Q: What does ML-DD-RSH-CAM give for a Mg_In center in InP in F4̄3m (remark: further charges may be stable)?
A: The acceptor ionization energy (0/-1) is 0.0 eV.

Q: What does ML-hybrid DFT (HSE06) give for a V_O center in SrHfO₃ in Pm3̄m (remark: further charges may be stable)?
A: The acceptor ionization energy (0/-1) is 5.2 eV.

Task: estimate the ML-DD-RSH-CAM result for a Br_Se center in MgSe in Fm3̄m (remark: further charges may be stable).
Answer: acceptor ionization energy (0/-1) 3.4 eV

Q: What does ML-hybrid DFT (HSE06) give for a W_Nb center in Ca₄Nb₂O₉ in P2₁/c (remark: further charges may be stable)?
A: The acceptor ionization energy (0/-1) is 4.5 eV.

Task: estimate the ML-r²SCAN with HSE06 band edges result for a C_N center in BeSiN₂ in Pna2₁ (remark: further charges may be stable).
Answer: acceptor ionization energy (0/-1) 2.1 eV

Q: What does ML-r²SCAN with HSE06 band edges give for an In_Ti center in CaTi₂O₅ in Pbam (remark: further charges may be stable)?
A: The acceptor ionization energy (0/-1) is 1.0 eV.

Task: estimate the ML-r²SCAN with HSE06 band edges result for a N_O center in Ca₂SiO₄ in I4/mmm (remark: further charges may be stable).
Answer: acceptor ionization energy (0/-1) 2.2 eV

Task: estimate the ML-hybrid DFT (HSE06) result for As on Cu's site in KCu4AsS4 in P21 (remark: further charges may be stable).
Answer: acceptor ionization energy (0/-1) 1.4 eV

Q: What does ML-r²SCAN+rVV10 with HSE06 band edges give for a Te_Mg center in ordered MgTe₀.₂₅Se₀.₇₅ in R3m (remark: further charges may be stable)?
A: The acceptor ionization energy (0/-1) is 1.5 eV.

Q: What does ML-r²SCAN with HSE06 band edges give for a F_O center in NpAm₆O₁₂ in R3̄ (remark: further charges may be stable)?
A: The acceptor ionization energy (0/-1) is 1.5 eV.

Q: What does ML-DD-RSH-CAM give for a vanadium-for-Be substitution in Be(NO₃)₂ in I4̄2d (remark: further charges may be stable)?
A: The acceptor ionization energy (0/-1) is 7.1 eV.

Q: What does ML-hybrid DFT (HSE06) give for a vanadium-for-Sn substitution in ordered Si₀.₅Sn₀.₅ in P3m1 (remark: further charges may be stable)?
A: The acceptor ionization energy (0/-1) is 0.3 eV.

Q: What does ML-r²SCAN+rVV10 with HSE06 band edges give for a Se_Mn center in MgMn₂Se₃ in Immm (remark: further charges may be stable)?
A: The acceptor ionization energy (0/-1) is 1.2 eV.

Task: estimate the ML-hybrid DFT (HSE06) result for an Ag_O center in BaSi₂O₅ in C2/c (remark: further charges may be stable).
Answer: acceptor ionization energy (0/-1) 4.6 eV

Q: What does ML-r²SCAN with HSE06 band edges give for a Pt_Zr center in Zr₂N₂Se in P6₃/mmc (remark: further charges may be stable)?
A: The acceptor ionization energy (0/-1) is 0.6 eV.

Task: estimate the ML-hybrid DFT (HSE06) result for a Nb_Ti center in PbTi₂O₅ in Pbam (remark: further charges may be stable).
Answer: acceptor ionization energy (0/-1) 3.1 eV

Q: What does ML-r²SCAN+rVV10 with HSE06 band edges give for a Bi_S center in InS in R3m (remark: further charges may be stable)?
A: The acceptor ionization energy (0/-1) is 0.6 eV.

Task: estimate the ML-r²SCAN+rVV10 with HSE06 band edges result for an Al_Si center in CdSiSb₂ in I4̄2d (remark: further charges may be stable).
Answer: acceptor ionization energy (0/-1) 0.0 eV

Q: What does ML-DD-RSH-CAM give for P on In's site in InPO4 in P2/c (remark: further charges may be stable)?
A: The acceptor ionization energy (0/-1) is 6.2 eV.

Q: What does ML-r²SCAN+rVV10 with HSE06 band edges give for F on O's site in SnHPO4 in P21/c (remark: further charges may be stable)?
A: The acceptor ionization energy (0/-1) is 2.6 eV.

Q: What does ML-hybrid DFT (HSE06) give for a Fe_W center in WSe₂O₆ in R3m (remark: further charges may be stable)?
A: The acceptor ionization energy (0/-1) is 0.4 eV.

Q: What does ML-r²SCAN+rVV10 with HSE06 band edges give for a Mg_In center in ordered In₀.₇₅Ga₀.₂₅As in P3 (remark: further charges may be stable)?
A: The acceptor ionization energy (0/-1) is 0.0 eV.

Q: What does ML-r²SCAN+rVV10 with HSE06 band edges give for a C_P center in CdSbP in C2 (remark: further charges may be stable)?
A: The acceptor ionization energy (0/-1) is 0.0 eV.

Q: What does ML-DFT (r2SCAN) give for a Be_Al center in Al₂O₃ in C2/m (remark: further charges may be stable)?
A: The acceptor ionization energy (0/-1) is 1.6 eV.